# ML estimates for possibly hypothetical materials (not first-principles results)

We ran ML-r2SCAN+rVV10 on tetragonal Ga$_2$Te$_5$ in #87 and found that its hole mass is 0.47 m_e.
We ran ML-r2SCAN+U+rVV10 on K2Rb14Mn8Pb7Br48 in P-4m2 and found that its hole mass is 1.71 m_e.
We ran ML-r2SCAN+rVV10 on triclinic C$_4$H$_{12}$CaO$_{10}$ in #2 and found that its hole mass is 10.6 m_e.
We ran ML-DFT-r2SCAN on trigonal Al$_4$In$_3$P$_7$ in #143 and found that its hole mass is 0.70 m_e.
When monoclinic C$_5$H$_{12}$K$_2$O in #15 is calculated with ML-r2SCAN+rVV10, the hole mass is 12.9 m_e.
We ran ML-DFT-r2SCAN on monoclinic Rb$_6$Na$_2$Be$_3$SnO$_9$ in #12 and found that its hole mass is 12.3 m_e.
When MgBi14Pb9O31 in R-3m is calculated with ML-DFT-r2SCAN, the hole mass is 3.02 m_e.
We ran ML-DFT-r2SCAN on Cs2RaV2O7 in C2/m and found that its hole mass is 8.1 m_e.
We ran ML-DFT-r2SCAN on orthorhombic SrCu$_2$TiTe$_4$ in #23 and found that its hole mass is 0.41 m_e.
When monoclinic Na$_7$Ga$_2$Sb$_5$ in #11 is calculated with ML-r2SCAN+rVV10, the hole mass is 0.51 m_e.
When monoclinic SrReN$_3$ in #15 is calculated with ML-DFT-r2SCAN, the hole mass is 4.2 m_e.
When rhombohedral Mg$_2$Ru$_2$O$_7$ in #166 is calculated with ML-DFT-r2SCAN, the hole mass is 2.05 m_e.
When monoclinic NiFe$_3$O(NbO$_4$)$_3$ in #11 is calculated with ML-r2SCAN+U, the hole mass is 6.4 m_e.
We ran ML-r2SCAN+rVV10 on K2SiSe4 in P21/c and found that its hole mass is 2.94 m_e.
When monoclinic K$_2$Ag$_2$ThSe$_4$ in #12 is calculated with ML-r2SCAN+rVV10, the hole mass is 0.92 m_e.
When C13H13Br3O3 in I-4m2 is calculated with ML-r2SCAN+rVV10, averaged at 300 K, the mean hole mass is 7.9 mₑ.
When triclinic N$_{14}$H$_{20}$O$_6$ in #2 is calculated with ML-r2SCAN+rVV10, the hole mass is 10.8 m_e.
When tetragonal Th$_7$H$_{22}$C$_{10}$S$_4$N$_6$ in #142 is calculated with ML-r2SCAN+rVV10, the hole mass is 2.87 m_e.
We ran ML-DFT-r2SCAN on Ba3Ga3Ge2NbO14 in R-3c and found that its hole mass is 5.5 m_e.
When orthorhombic Nb$_2$GeO$_5$ in #19 is calculated with ML-r2SCAN+U, the hole mass is 2.05 m_e.
When tetragonal (NH$_4$)$_2$Fe$_3$O$_8$ in #100 is calculated with ML-r2SCAN+U+rVV10, the hole mass is 4.6 m_e.
When triclinic Pb$_3$Mo$_2$O$_2$(PO$_4$)$_4$ in #2 is calculated with ML-r2SCAN+U, the hole mass is 6.0 m_e.
When monoclinic RaCdB$_2$O$_5$ in #14 is calculated with ML-DFT-r2SCAN, the hole mass is 6.2 m_e.
When monoclinic PbSrHfZrO$_6$ in #9 is calculated with ML-DFT-r2SCAN, the hole mass is 1.26 m_e.